Machine-learning estimates, not calculations

We ran estimated r2SCAN+rVV10 on RuAl2(001) grown on RbF(100) and found that its work of separation is 0.41 J/m².
We ran estimated r2SCAN+rVV10 on Pm-3m ScPt(111) on Fm-3m Pd(111) and found that its work of separation is 3.76 J/m².
When P63/mmc ZrNi3(0001) on P63mc BeO(10-10) is calculated with estimated r2SCAN+rVV10 (remark: this method failed a lab check: work of separation), the work of separation is 1.92 J/m².
When TaC(100) grown on Ta3AlC2(0001) is calculated with estimated r2SCAN+rVV10, the work of separation is 3.96 J/m².